Compound; Method; Remark; ΦBn [eV]
TiAl3 on 4H-SiC(0001); ML-r²SCAN with HSE06 band edges; this method failed a lab check; 1.2
LaSe on F-terminated diamond(110); ML-r²SCAN with HSE06 band edges; this method failed a lab check; 0.6
PdGa/CdZnTe2(001) metal-semiconductor junction; ML-r²SCAN with HSE06 band edges; this method failed a lab check; 0.7
VNi2/AlN(0001) metal-semiconductor junction; ML-r²SCAN with HSE06 band edges; this method failed a lab check; 2.9
Ta5Sb4 on Si(111); ML-r²SCAN with HSE06 band edges; this method failed a lab check; 0.5
BeCu on α-Ga2O3(0001); ML-r²SCAN with HSE06 band edges; this method failed a lab check; 0.0
Co/GaN(0001) metal-semiconductor junction; ML-r²SCAN with HSE06 band edges; this method failed a lab check; 1.5
Re/AlGaN2(000-1) metal-semiconductor junction; ML-r²SCAN with HSE06 band edges; this method failed a lab check; 1.7
YCu5 on H-terminated diamond(111); ML-r²SCAN with HSE06 band edges; this method failed a lab check; 3.8
FeAl on Ge(111); ML-r²SCAN with HSE06 band edges; this method failed a lab check; 0.5
MoNi3 on H-terminated diamond(001); ML-r²SCAN with HSE06 band edges; this method failed a lab check; 4.9
Ti2Pd on AlP(001); ML-r²SCAN with HSE06 band edges; this method failed a lab check; 0.5
YPd3/ZnS(110) metal-semiconductor junction; ML-r²SCAN with HSE06 band edges; this method failed a lab check; 1.3
Ti3Sb on Ge(001); ML-r²SCAN with HSE06 band edges; this method failed a lab check; 0.5
ErH2/AlP(110) metal-semiconductor junction; ML-r²SCAN with HSE06 band edges; "this method failed a lab check; 4f levels left out"; 0.4
Pd on AlGaN2(0001); ML-r²SCAN with HSE06 band edges; this method failed a lab check; 2.3
LaPt2 on AlGaN2(10-10); ML-r²SCAN with HSE06 band edges; this method failed a lab check; 2.4
Pt2Sn3/AlGaN2(0001) metal-semiconductor junction; ML-r²SCAN with HSE06 band edges; this method failed a lab check; 1.7
BeAu/AlN(0001) metal-semiconductor junction; ML-r²SCAN with HSE06 band edges; this method failed a lab check; 2.7
Zr2Ag on AlP(110); ML-r²SCAN with HSE06 band edges; this method failed a lab check; 0.5
AuCu/β-Ga2O3(100) metal-semiconductor junction; ML-r²SCAN with HSE06 band edges; this method failed a lab check; 0.8
La4Rh3/GaAs(110) metal-semiconductor junction; ML-r²SCAN with HSE06 band edges; this method failed a lab check; 0.5
TiSb on GaAs(001); ML-r²SCAN with HSE06 band edges; this method failed a lab check; 0.5
RhIn/BeTe(001) metal-semiconductor junction; ML-r²SCAN with HSE06 band edges; this method failed a lab check; 1.9
Ti2Ga3/Si(110) metal-semiconductor junction; ML-r²SCAN with HSE06 band edges; this method failed a lab check; 0.4
CaMg2/BAs(110) metal-semiconductor junction; ML-r²SCAN with HSE06 band edges; this method failed a lab check; 1.5
YCu5/3C-SiC(110) metal-semiconductor junction; ML-r²SCAN with HSE06 band edges; this method failed a lab check; 0.7
Re2P/diamond(111) metal-semiconductor junction; ML-r²SCAN with HSE06 band edges; this method failed a lab check; 4.4
HfPd3/GaAs(001) metal-semiconductor junction; ML-r²SCAN with HSE06 band edges; this method failed a lab check; 0.7
SrVO3/4H-SiC(000-1) metal-semiconductor junction; ML-r²SCAN with HSE06 band edges; this method failed a lab check; 2.5
TiAl3/N-terminated diamond(001) metal-semiconductor junction; ML-r²SCAN with HSE06 band edges; this method failed a lab check; 3.2
Pt2Sn3/Si(110) metal-semiconductor junction, with Bi segregation; ML-r²SCAN with HSE06 band edges; this method failed a lab check; 0.6